Machine-learning estimates, not calculations

formula & symmetry & system & method & result \\
\hline
ZnTe & F-43m & Ti hopping via vacancies, zinc-blende, on Zn's site, paired with a vacancy of Zn, charge 0 & ML-r2SCAN & migration barrier 1.4 eV \\
zinc-blende CdTe & - & Sb_i^+1 & ML-r2SCAN & activation energy for migration 0.56 eV \\
rhombohedral YOF & - & diffusing Mn interstitials with charge +2 & ML-estimated r2SCAN & rate-limiting migration barrier 2.17 eV \\
bixbyite Y2O3 & - & interstitially diffusing B in the +1 charge state & ML-predicted r2SCAN & activation energy for migration 1.42 eV \\
HfO2 & Pca21 & interstitial W atom in charge state +3, polar orthorhombic & estimated r2SCAN & diffusion barrier 2.86 eV \\
SiGe & F-43m & O_i(-2), ordered zinc-blende & estimated r2SCAN & kinetic barrier to long-range diffusion 1.78 eV \\
anatase TiO2 & - & Ge(i) carrying total charge +2 & ML-estimated r2SCAN & rate-limiting migration barrier 0.99 eV \\
zinc-blende ZnSe & - & P_Zn-V_Zn pair with charge -1 & estimated r2SCAN & migration energy 1.91 eV \\
SnO & P4/nmm & S migration by the interstitial mechanism, tetragonal, charge -2 & ML-estimated r2SCAN & hopping barrier for long-range diffusion 0.46 eV \\
Si3N4 & - & C_N + V_N complex in the 0 charge state, β-phase & ML-estimated HSE06 & rate-limiting migration barrier 5.06 eV \\
Sc2O3 & - & Ta interstitial in the +3 charge state, bixbyite & surrogate r2SCAN & hopping barrier for long-range diffusion 2.37 eV \\
MoS2 & P63/mmc & mobile interstitial Sb with charge +1, bulk 2H & ML-estimated HSE06 & hopping barrier for long-range diffusion 0.9 eV \\
BAs & F-43m & interstitial Mo diffusion, zinc-blende, charge 0 & estimated r2SCAN & kinetic barrier to long-range diffusion 2.56 eV \\
SiC & F-43m & vacancy-mediated As diffusion, 3C, on Si's site, paired with a vacancy of Si, charge -1 & ML-predicted r2SCAN & diffusion barrier 3.84 eV \\
WSe2 & - & interstitial Mo atom carrying total charge 0, bulk 2H & surrogate r2SCAN & rate-limiting migration barrier 1.45 eV \\
YF3 & - & Ta atom at an interstitial site in charge state +2, orthorhombic & ML-estimated r2SCAN & hopping barrier for long-range diffusion 1.71 eV \\
ZnO & P63mc & mobile interstitial Ar, q = 0, wurtzite & estimated r2SCAN & migration barrier 0.84 eV \\
rock-salt MgO & - & vacancy-mediated Cl_O (V_O partner) [+3] & surrogate r2SCAN & activation energy for migration 2.4 eV \\
Al2O3 & - & W atom at an interstitial site with charge +6, θ-phase & ML-r2SCAN & migration energy 2.7 eV \\
Cu2O & Pn-3m & Co migration by the interstitial mechanism, cuprite, charge +2 & ML-estimated r2SCAN & migration enthalpy 0.53 eV \\
C & - & As(C) diffusing via V(C) with charge -1, diamond-cubic & ML-r2SCAN & migration barrier 8.43 eV \\
BeO & P63mc & mobile interstitial W in the +2 charge state, wurtzite & estimated HSE06 & migration barrier 2.25 eV \\
ZrO2 & - & Al_i^+3, monoclinic & ML-predicted r2SCAN & hopping barrier for long-range diffusion 2.22 eV \\
WS2 & P63/mmc & interstitial Si in charge state 0, bulk 2H & estimated r2SCAN & activation energy for migration 1.11 eV \\
Ga2O3 & C2/m & Ag in interstitial configuration carrying total charge +2, β-phase & ML-HSE06 & rate-limiting migration barrier 0.49 eV \\
GeO2 & - & interstitial Co atom with charge +3, α-quartz & ML-estimated HSE06 & rate-limiting migration barrier 0.46 eV \\
GaP & F-43m & vacancy-mediated W diffusion, zinc-blende, on Ga's site, paired with a vacancy of Ga, charge -2 & ML-r2SCAN & migration barrier 2.49 eV \\
zircon-type ZrSiO4 & - & vanadium hopping between interstitial positions, doubly positive & ML-r2SCAN & migration barrier 0.86 eV \\
crystalline InGaZnO4, with Ga and Zn ordered in rows & - & +5 state of As_i & ML-estimated r2SCAN & migration barrier 1.97 eV \\
Y3Al5O12 & - & interstitial Mo atom in the +6 charge state, garnet & estimated r2SCAN & activation energy for migration 1.89 eV \\